Crystal & Space group & System & Theory & Remark & Result \\
\hline
Cu₂B₂SeS₃ & C2, No. 5 & fluorine-on-sulfur substitution (F_S), in the growth that favours it most & ML-r2SCAN with HSE06 band edges & further charges may be stable & formation energy for EF in the middle of the band gap 2.11 eV \\
CuSi₅I₃O₄ & P6̄, No. 174 & neutral iodine vacancy defect (Vac_I), I-rich & ML-DFT (r2SCAN) & - & formation energy 2.50 eV \\
Sr3SbO & Pm-3m & (211) surface & ML-r2SCAN+rVV10 & - & surface energy 0.50 J m-2 \\
ZrNi₁₅Ir₂ (012) & Pmmn, No. 59 & - & ML-DFT (r2SCAN) & - & surface energy 2.29 J m-2 \\